compound  symmetry  method  result
orthorhombic Al1 Mg1 Pd6  Cmmm, #65  ML-r2SCAN meta-GGA  mean imaginary part of the interband dielectric function from 800 to 2500 nm 38.9
monoclinic Cd3 Mg1 P8 Si4  Cc, #9  ML-HSEsol, of the electrons alone, at long wavelengths  RI 2.93
monoclinic N5 Rb3 Re2  C2/m, #12  ML-r2SCAN meta-GGA  magnetisation μ0M 0.003 T
triclinic La1 O16 Ta4 Y3  P-1, #2  ML-r2SCAN meta-GGA  wavenumber of the highest-lying longitudinal polar phonon 845 cm⁻¹
rhombohedral In1 Rh3 Sc1  R3m, #160  ML-r2SCAN meta-GGA  Im ε_inter at ħω = 1.5 eV 34.3
rhombohedral Hf2 Rh1 Ta3  R-3m, #166  ML-r2SCAN meta-GGA  inverse volume compressibility 190 GPa
orthorhombic Al2 Rh1 Sc1  Pnma, #62  ML-r2SCAN meta-GGA  volume-specific absorption cross-section σ_abs/V of a small sphere in H₂O (400–700 nm) 14.4 μm²/μm³
tetragonal Cu1 Sc2 Zn1  P4/mmm, #123  ML-r2SCAN meta-GGA  elastic modulus c11 136 GPa